At the ML-r²SCAN+rVV10 with HSE06 band edges level, the cubic C (100)/tetragonal Cu$_{2}$WS$_{4}$ (001) interface shows a valence offset (film less substrate) of -0.04 eV.

At the ML-DFT (r2SCAN) level, the (105) surface of PbY$_{2}$O$_{2}$ (space group I4/mmm, no. 139) shows a surface energy of 0.92 J/m2.

According to ML-DFT (r2SCAN), the (10-1) surface of Ca2GeO4 (space group P21/c) has an ionization energy of 6.20 eV.

At the ML-r²SCAN+rVV10 level, amorphous Si$_{0.76}$B$_{0.24}$O$_{x}$N$_{y}$ (N/(N+O) = 0.2) (remark: a learned potential made the glass) shows a density of 2.26 g/cm³.

At the ML model of a learned potential level, amorphous Ge$_{18}$Se$_{50}$Si$_{21}$Te$_{11}$ shows a density of 3.81 g/cm³.

At the ML-DFT (r2SCAN) level, the AuCu$_{3}$/Cd$_{2}$SeTe (001) interface shows an interface energy of 0.84 J/m².

According to ML-r²SCAN+rVV10 with HSE06 band edges, the hexagonal ZnS (10$\bar{1}$0) [4H polytype]/tetragonal SnO$_{2}$ (110) interface has a valence offset (film less substrate) of 1.86 eV.

At the ML-DFT (r2SCAN) level, a neutral O vacancy in Ti4ON3 (space group P2/c) (O-rich) shows a defect formation energy of 4.81 eV.

At the ML-DFT (r2SCAN) level, amorphous Al$_{0.43}$Si$_{0.33}$Y$_{0.24}$O$_{1.665}$ (remark: a learned potential made the glass) shows a static dielectric constant of 8.9.

At the ML-r²SCAN+rVV10 level, Ag(111) on Sr2TiO4(001) (K2NiF4 structure) (remark: this method failed a lab check) shows a work of separation of 0.72 J/m².

At the ML-DFT (r2SCAN) level, the (11$\bar{2}$0) surface of MnNi$_{3}$Al$_{2}$ (space group P$\bar{3}$m1, no. 164) shows an adsorption energy of H2O by r2SCAN of -0.59 eV.

According to ML-r²SCAN+rVV10, a neutral vacancy on the S sublattice ($\mathrm{V_{S}}$) in HgGa$_{4}$Bi$_{4}$S (space group R3m, no. 160) (S-rich regime) has a defect formation energy of 2.04 eV.

At the ML-hybrid DFT (HSE06) level, the (100) surface of MgHgTe2 (space group P-4m2) (from the bulk band edges) shows an ionization energy of 5.81 eV.

According to an ML model of an optimally tuned hybrid with spin-orbit coupling, Y$_{2}$Th$_{4}$SnSe$_{12}$ (space group P$\bar{3}$1m, no. 162) has a predicted band gap of 2.35 eV.

According to ML-r²SCAN+D3, amorphous As$_{40}$Sb$_{19}$Se$_{6}$Sn$_{10}$Te$_{25}$ (remark: a learned potential made the glass) has a predicted gap without tail states of 1.06 eV.

At the ML-DFT (r2SCAN) level, the (211) surface of YSn$_{2}$ (space group Fd$\bar{3}$m, no. 227) shows a work function of 3.88 eV.

According to ML-DFT (r2SCAN), Cs$_{2}$CdSnTe$_{4}$ (space group I$\bar{4}$, no. 82) (remark: without LO-TO splitting) has a top optical phonon of 185 cm-1.

At the ML-DFT (r2SCAN) level, Sc$_{5}$Zn$_{7}$GaSb (space group P$\bar{3}$m1, no. 164) shows a predicted band gap of 0.00 eV.

At the ML-r²SCAN+rVV10 level, a B2 HoMg (110)/rhombohedral RbLuS$_{2}$ (10$\bar{1}$1) stack (remark: this method failed a lab check) shows a work of separation of 0.75 J/m².

According to ML-r²SCAN+rVV10, the (111) surface of CdGa (space group P4/mmm, no. 123) has a surface energy of 0.59 J/m2.

According to ML-DFT (r2SCAN), Tm2Be4Co3Ru3 (space group P6/mmm) has a bulk modulus of 155 GPa.

At the ML-hybrid DFT (HSE06) level, Gd3O2(SeO3)2Cl (space group F-43m) shows a predicted band gap of 5.42 eV.

At the ML-HSE06 with spin–orbit coupling level, the InSb$_{0.0625}$As$_{0.9375}$/Ga$_{0.4375}$Al$_{0.5625}$Sb heterojunction, strained to InAs (110) (remark: this method failed a lab check) shows an electron barrier from the first layer into the second of 1.29 eV.

At the ML-r²SCAN+D3 level, amorphous Ge$_{10}$La$_{9}$Se$_{81}$ (remark: a learned potential made the glass) shows a formation energy of -0.24 eV/atom.